Approximate values from a learned model for possibly hypothetical materials:

ML-DFT (r2SCAN) gives tetragonal Sr2MgIn8 [P4/mmm] a B/G ratio of 2.02.
ML-DFT (r2SCAN) predicts that tetragonal Sc5In2Bi [I4/mcm] has an unscreened intraband plasma energy of 1.87 eV.
ML-r2SCAN+rVV10 gives C9H4MnTa2O4 [P21/c] a Debye-averaged speed of sound of 2.41 km s⁻¹.
ML-DFT (r2SCAN) gives cubic ScMgNiCu [F-43m] a B/G ratio of 2.33.
ML-r2SCAN+rVV10 predicts that the R-3m RbHoSe2(10-14)/P4_2/mnm SnO2(101) interface has an interface dipole potential step ΔV of -1.45 eV.
ML-DFT (r2SCAN) predicts that Ca2ZnGa8 [P4/mmm] has a product of resistivity and electron mean free path along the most favourable axis of 10.9 ×10⁻¹⁶ Ω m².
ML-DFT (r2SCAN) predicts that tetragonal CaNiRuP2 [I-4m2] has an imaginary part of the dielectric constant due to interband transitions at 1 eV of 31.0.
ML-DFT (r2SCAN) predicts that Ba2FeCu [Amm2] has a reflectance at 633 nm of 49.5 %.